Source of all values: a machine-learned model estimating the named method's output, not calculations or measurements. Some random noise has been added.

The table lists the estimated r2SCAN film-substrate work of separation (including relaxation, with the impurity remaining on the surface where it is more stable) for a layer of Ni(111) on a substrate of Al2O3(11-20) (corundum structure) with 9.8 atoms of C per square nanometre sandwiched between them (remark: not checked against measurements) as 0.4 J/m².
Note on the Cu(111)/NiGe(011) (MnP structure) stack with O at a coverage of 0.45 ML between the layers (remark: not checked against measurements): work of separation after relaxation with estimated r2SCAN is 1.91 J/m².
Note on Nb(110) on Mo2C(111) (ζ-Fe2N structure) with a sheet density of 5.1e14 C atoms per cm² between them (remark: this method has passed no lab check, and failed one on pairs that react): relaxed adhesion energy (work per area to split the interface, minimized over which surface keeps the impurity) with estimated r2SCAN+rVV10 is about 4.40 J/m2.
For the W(110)/SiO2(0001) (quartz structure) junction incorporating 8.5 atoms of O per square nanometre (remark: not checked against measurements), estimated r2SCAN gives the work of separation (relaxed separated slabs minus the joined interface, per unit area, with the impurity on its preferred side) as 0.1 J/m².
Turning to the K(110)/rock salt-type TaN(110) boundary decorated with 5.7e14 S atoms per square centimetre (remark: this method has passed no lab check, and failed one on pairs that react), the estimated r2SCAN+rVV10 relaxed adhesion energy (work per area to split the interface, minimized over which surface keeps the impurity) amounts to about 1.84 J/m2.
Using estimated r2SCAN, we find that the work of separation after relaxation for Sc2O3(110) (bixbyite structure) coated with Na(110), with 2.9 atoms/nm² of O at the boundary (remark: not checked against measurements) is about 0.8 J/m².
For an interface holding 0.56 ML of F between Ru(0001) and B-ended NbB2(0001) (aluminium diboride structure) (remark: not checked against measurements), the relaxed work of separation (cost per unit area of detaching the film, with the impurity on the more favourable face) expected from estimated r2SCAN is 0.2 J/m2.
With the estimated r2SCAN+rVV10 functional, the relaxed separation energy per unit area for Au(111) on Co-ended CoSi(111) (FeSi structure) with 7.0e14 atoms/cm² of S trapped beneath the film (remark: this method has passed no lab check, and failed one on pairs that react) works out to 0.8 J/m².
For the Pd(001)-on-O-ended PtCoO2(0001) (delafossite structure) interface carrying 12.2 N atoms per square nanometre (remark: this method has passed no lab check, and failed one on pairs that react), estimated r2SCAN+rVV10 gives the relaxed film-substrate work of separation as about 0.5 J/m².
If estimated r2SCAN is used for baddeleyite-type HfO2(111) covered first with a sheet density of 1.4e15 C atoms per cm² and then with NiAl(110) (remark: not checked against measurements), the resulting relaxed adhesion energy (work per area to split the interface, minimized over which surface keeps the impurity) is about 0.0 J/m².
For reference, the estimated r2SCAN+rVV10 separation energy per unit area (after relaxation, impurity kept on the side that minimizes the energy) for the In(101)/TaN-ended Ta2N(-12-11) (ε-Fe2N structure) stack with O at 3.9 atoms per nm² between the layers (remark: this method has passed no lab check, and failed one on pairs that react) is about 1.59 J/m2.
